Surrogate-model predictions

Calculations on a nearest-neighbor pair of yttrium replacing an aluminum atom and an As_N substitution in wurtzite AlN with ML-HSE06 yield a pair binding energy for a Fermi level at the valence band's top of 0.96 eV.
Calculations on substitutional I on the O sublattice paired with a C_i interstitial in quartz-type GeO2 with ML-predicted HSE06 yield a binding energy (positive if they attract) (I_O(0) + C_i(0) → I_O–C_i(0)) of 1.63 eV.
With ML-HSE06, we obtain for the nearest-neighbour configuration of the Fe interstitial and substitutional La on the Ga site in wurtzite GaN (remark: shallow levels aren't counted) a (+2/+1) level measured from the valence band maximum of 1.01 eV.
Calculations on substitutional Sn on the Al sublattice next to W substituting for Al in corundum (Al2O3) with ML-HSE06 yield an energy lowering upon pairing, Sn_Al(0) + W_Al(0) → Sn_Al–W_Al(0) of 0.86 eV.
Calculations on a B_Si substitution paired with a zinc atom occupying a silicon site in β-Si3N4 with ML-predicted HSE06 (remark: shallow levels aren't counted) yield a E(0/-1) − E_VBM of 0.64 eV.
Calculations on In occupying one Si site paired with Zn at a site normally held by Si at nearest-neighbour distance in c-Si with estimated HSE06 yield a stabilization energy of the pair in In_Si(0) + Zn_Si(0) → In_Si–Zn_Si(0) of 1.47 eV.
With ML-estimated HSE06, we obtain for the In_C-V_C complex in C [Fd-3m] a binding energy (positive if they attract) (In_C(0) + v_C(0) → In_C–v_C(0)) of 9.72 eV.
Calculations on P on C's site next to Sc on Si's site in 3C-SiC [F-43m] with estimated HSE06 (remark: shallow levels aren't counted) yield a ε(+1/0) above the valence band maximum of 0.25 eV.
With ML-HSE06, we obtain for the first-neighbour pair formed by a single Y atom replacing Ge and an interstitial Ge atom in germanium a binding energy (positive if they attract) (Y_Ge(-1) + Ge_i(+2) → Y_Ge–Ge_i(+1)) of 1.2 eV.
Calculations on Sb on In's site next to interstitial vanadium (V, which isn't a vacancy) in bixbyite In2O3 [Ia-3] with ML-predicted HSE06 hybrid DFT yield an E_bind (Sb_In²⁺ + vanadiumᵢ⁺ → (Sb_In-vanadiumᵢ)³⁺, positive = bound) of -0.64 eV.
With ML-predicted HSE06, we obtain for migration of interstitial Fe in ZnO [P63mc] (wurtzite, charge +3) a migration barrier of 0.91 eV.
With estimated HSE06, we obtain for the Mn_Sn substitutional defect immediately neighbouring Cl occupying one O site in rutile SnO2 a complex binding energy with E_F at the valence band's top of -0.7 eV.
With ML-HSE06, we obtain for Ca on Mg's site next to Ti on Mg's site in MgO [Fm-3m] (remark: shallow levels aren't counted) a transition level for +2/+1 relative to the VBM of 3.09 eV.
Calculations on the Co_i-F_i complex in monoclinic ZrO2 [P21/c] with ML-estimated HSE06 yield a binding energy in the neutral charge state of 3.17 eV.
Calculations on the As_Ga-C_Ga pair in zinc-blende GaP [F-43m] with ML-estimated HSE06 yield a neutral complex dissociation energy of 0.64 eV.
Calculations on the nearest-neighbour configuration of the Sc-on-Ga substitution and one F atom in place of a host O atom in crystalline InGaZnO4, with Ga and Zn ordered in rows with estimated HSE06 yield a binding energy (positive if they attract) (between neutral defects) of 0.14 eV.
With ML-HSE06, we obtain for the La_Hf-Lu_Hf pair in Hf0.5Zr0.5O2 in hafnia's polar orthorhombic form, with Hf and Zr in alternate (001) planes (remark: shallow levels aren't counted) a thermodynamic charge transition level (+2/+1) from the valence band of 0.44 eV.
Calculations on In_Hf + V_Hf complex [-5] in HfO2 (polar orthorhombic) with ML-HSE06 yield a migration barrier of 2.43 eV.
With ML-predicted r2SCAN, we obtain for interstitial Au atoms in charge state +2 in TiO2 [I41/amd] (anatase) a migration barrier of 1.38 eV.
With ML-predicted HSE06, we obtain for the +2 state of interstitial S atoms in zinc-blende ZnTe a hopping barrier for long-range diffusion of 0.77 eV.
Calculations on a nearest-neighbor pair of an extra, interstitial Li atom and a Ta atom occupying a Ga site in β-Ga2O3 [C2/m] with ML-HSE06 (remark: shallow levels aren't counted) yield a ε(+2/+1) above the valence band maximum of 3.38 eV.
With estimated r2SCAN, we obtain for Sb interstitial, q = +5 in cuprite Cu2O a migration barrier of 1.45 eV.
With surrogate r2SCAN, we obtain for S on O moving with a neighbouring V_O carrying total charge +2 in BeO [P63mc] (wurtzite) an energy barrier for diffusion (excluding formation) of 2.66 eV.
Calculations on Be(i) in the 0 charge state in In0.5Ga0.5As, with In and Ga in alternate (001) planes (the real alloy is mostly random) with ML-estimated r2SCAN yield a migration barrier of 0.85 eV.